{"formula": "amorphous Mg54Al32La14 oxide", "xc": "ML-r²SCAN", "remark": "a learned potential made the glass", "estimated bandgap energy with band tails included [eV]": 3.73}
{"formula": "amorphous silicon strontium scandium magnesium oxynitride (Si0.34Sr0.33Sc0.22Mg0.11O1.165N0.19)", "xc": "ML-HSE", "remark": "a learned potential made the glass", "estimated bandgap energy with band tails included [eV]": 4.24}
{"formula": "amorphous Ge0.8Sr0.2O1.8", "xc": "ML-r²SCAN", "remark": "a learned potential made the glass", "estimated bandgap energy with band tails included [eV]": 3.49}
{"formula": "amorphous S0.42As0.19Si0.19Ge0.16Se0.04", "xc": "ML-r2SCAN+D3", "remark": "a learned potential made the glass", "estimated Eg excluding tail states [eV]": 1.93}
{"formula": "amorphous Te0.7Ga0.18Ge0.12", "xc": "ML-r2SCAN+D3", "remark": "a learned potential made the glass", "estimated Eg excluding tail states [eV]": 0.98}
{"formula": "amorphous Al0.49La0.31Si0.15Ta0.05O1.62", "xc": "ML-HSE", "remark": "a learned potential made the glass", "estimated bandgap energy with band tails included [eV]": 5.44}
{"formula": "amorphous silicon aluminum yttrium oxynitride (Si0.69Al0.23Y0.08O1.001N0.563)", "xc": "ML-HSE", "remark": "a learned potential made the glass", "estimated bandgap energy with band tails included [eV]": 4.54}
{"formula": "amorphous Y0.48Si0.37Mg0.15O1.61", "xc": "ML-r²SCAN", "remark": "a learned potential made the glass", "estimated bandgap energy with band tails included [eV]": 4.48}
{"formula": "amorphous S0.34Te0.32Ge0.19As0.15", "xc": "ML-r2SCAN+D3", "remark": "a learned potential made the glass", "estimated Eg excluding tail states [eV]": 1.39}
{"formula": "amorphous As23Te48S29", "xc": "ML-r2SCAN+D3", "remark": "a learned potential made the glass", "estimated Eg excluding tail states [eV]": 1.16}
{"formula": "amorphous As26Ge12Si10Se52", "xc": "ML-HSE", "remark": "a learned potential made the glass", "estimated Eg excluding tail states [eV]": 2.22}
{"formula": "amorphous aluminum silicon scandium oxynitride (Al0.51Si0.33Sc0.16O1.211N0.303)", "xc": "ML-HSE", "remark": "a learned potential made the glass", "estimated bandgap energy with band tails included [eV]": 4.43}
{"formula": "amorphous S0.38Te0.33Ge0.19Si0.1", "xc": "ML-HSE", "remark": "a learned potential made the glass", "estimated Eg excluding tail states [eV]": 1.87}
{"formula": "amorphous Se0.73Sb0.27", "xc": "ML-HSE", "remark": "a learned potential made the glass", "estimated Eg excluding tail states [eV]": 1.38}
{"formula": "amorphous La0.63Mg0.21Al0.16O1.4", "xc": "ML-r²SCAN", "remark": "a learned potential made the glass", "estimated bandgap energy with band tails included [eV]": 3.81}
{"formula": "amorphous Ge0.55Se0.37Si0.08", "xc": "ML-HSE", "remark": "a learned potential made the glass", "estimated Eg excluding tail states [eV]": 1.64}